ML estimates (not simulated directly)

tetragonal Zn₂SiGeP₄ (I4̄) was studied in ML-DFT (r2SCAN), where its largest thickness-shear coupling k² equals 0.0 %. Within ML-DFT (r2SCAN), tetragonal CaZrNb₂O₈ (I4̄m2) is found to have a largest thickness-shear coupling k² of 0.2 %. Within ML-r2SCAN and PBEsol+U, Ge2FeSiSe4 (I-42m) is found to have a largest thickness-shear coupling k² of 1.8 %. Within ML-DFT (r2SCAN), tetragonal BeZnSi₂Sb₄ (I4̄2m) is found to have a largest thickness-shear coupling k² of 0.2 %. MnTl2ZnTe4Pb3S6 (P1) was studied in ML-r2SCAN+rVV10 and PBEsol+U, where its largest thickness-shear coupling k² equals 7.8 %. InRhVO6 (Pm) was studied in ML-r2SCAN+U and HSE06, where its largest thickness-shear coupling k² equals 6.2 %. Within ML-DFT (r2SCAN), cubic LiSc₅S₈ (F4̄3m) is found to have a largest thickness-shear coupling k² of 0.1 %. triclinic ZnCdSi₂Te₈ (P1) was studied in ML-DFT (r2SCAN), where its largest thickness-shear coupling k² equals 3.3 %. Within ML-r2SCAN+rVV10 and r2SCAN, triclinic AlPSe₃Te (P1) is found to have a largest thickness-shear coupling k² of 0.9 %. Within ML-r2SCAN+U and HSE06, trigonal BiZrSbO₆ (P312) is found to have a largest thickness-shear coupling k² of 2.1 %. Within ML-DFT (r2SCAN), KBrO3 (R3c) is found to have a largest thickness-shear coupling k² of 17.1 %. Within ML-r2SCAN+rVV10 and r2SCAN, LiInTeSe (Cc) is found to have a largest thickness-shear coupling k² of 1.5 %. Within ML-r2SCAN and HSE06, hexagonal La₃BeYS₇ (P6₃) is found to have a largest thickness-shear coupling k² of 6.5 %. Within ML-DFT (r2SCAN), trigonal LiCaAlF₆ (LiCAF) (P321) is found to have a largest thickness-shear coupling k² of 0.1 %. monoclinic Ba₇CuPt₂O₁₂ (C2) was studied in ML-r2SCAN and HSE06, where its largest thickness-shear coupling k² equals 0.2 %. Within ML-r2SCAN+U and HSE06, monoclinic Ba₃Mg₁₀Mn₃V₂O₂₄ (P2) is found to have a largest thickness-shear coupling k² of 0.9 %. triclinic NaLaGeS₄ (P1) was studied in ML-r2SCAN+rVV10 and r2SCAN, where its largest thickness-shear coupling k² equals 11.1 %. Within ML-DFT (r2SCAN), hexagonal Ba₃ZnTiCrO₉ (P6₃mc) is found to have a largest thickness-shear coupling k² of 1.3 %. Within ML-DFT (r2SCAN), monoclinic Sr₃As₆Si₄O₂₆ (Cm) is found to have a largest thickness-shear coupling k² of 2.3 %. orthorhombic Sc₃Y₅O₁₂ (Pma2) was studied in ML-DFT (r2SCAN), where its largest thickness-shear coupling k² equals 0.2 %. tetragonal Nb₂Co₂AlSb (I4̄2d) was studied in ML-DFT (r2SCAN), where its largest thickness-shear coupling k² equals 3.5 %. monoclinic KSbFe₂O₆ (Cc) was studied in ML-DFT (r2SCAN), where its largest thickness-shear coupling k² equals 2.0 %. tetragonal Y₂ZnSnTe₄ (I4̄) was studied in ML-r2SCAN+rVV10 and r2SCAN, where its largest thickness-shear coupling k² equals 5.3 %. Within ML-DFT (r2SCAN), NaLa(SiO3)2 (Pmc21) is found to have a largest thickness-shear coupling k² of 0.7 %. Within ML-r2SCAN+U and PBEsol+U, tetragonal AgFe₂InSe₄ (I4̄2m) is found to have a largest thickness-shear coupling k² of 0.5 %. Within ML-r2SCAN+rVV10 and r2SCAN, AgInTeSe (I212121) is found to have a largest thickness-shear coupling k² of 1.6 %. Within ML-DFT (r2SCAN), trigonal Gd₁₃In₃Te₃Ru₄O₄₂ (P312) is found to have a largest thickness-shear coupling k² of 1.5 %. tetragonal Zr₂RuPdBi₂ (I4̄2d) was studied in ML-DFT (r2SCAN), where its largest thickness-shear coupling k² equals 4.0 %. orthorhombic Sr₃Ru₂O₇ (bilayer strontium ruthenate) (Cmc2₁) was studied in ML-PBEsol+U, where its largest thickness-shear coupling k² equals 0.7 %. Within ML-DFT (r2SCAN), Zn2In8TeAs4P4S (R3m) is found to have a largest thickness-shear coupling k² of 0.1 %. HfRuTe (F-43m) was studied in ML-DFT (r2SCAN), where its largest thickness-shear coupling k² equals 1.1 %. Ra3MgTiWO9 (P63mc) was studied in ML-DFT (r2SCAN), where its largest thickness-shear coupling k² equals 0.4 %.